| compound | space group | functional | energy of formation [eV per atom] |
|---|---|---|---|
| monoclinic Ni₂Pt₈Mg | C2/m, No. 12 | ML-r2SCAN | -0.3 |
| tetragonal LaY₂Mg₅ | I4/mmm, No. 139 | ML-r2SCAN | -0.1 |
| orthorhombic Y₂₃SbTe₁₂S₂₄ | Pmm2, No. 25 | ML-HSEsol | -2.0 |
| trigonal CsRhMo₂O₈ | P3̄m1, No. 164 | ML-r2SCAN | -1.9 |
| YZr6Tc4Ni | P3m1 | ML-r2SCAN | -0.3 |
| tetragonal barium thioaluminate | I422, No. 97 | ML-r2SCAN+rVV10 | -1.7 |
| orthorhombic Ba₅Ca₁₀O₁₄ | Pmmm, No. 47 | ML-r2SCAN | -2.9 |
| Sc3IrIn2 | Cmmm | ML-r2SCAN | -0.7 |
| monoclinic ordered SnSe₀.₂Te₀.₈ | C2/m, No. 12 | ML-r2SCAN+rVV10 | -0.3 |
| orthorhombic Y₂MnCu₃Pt₆ | Pmma, No. 51 | ML-r2SCAN | -0.8 |
| tetragonal MgPd₂Cr₆ | P4₂/mnm, No. 136 | ML-r2SCAN | 0.0 |
| monoclinic Ba₂Al₂Te₅ | C2/c, No. 15 | ML-r2SCAN | -1.3 |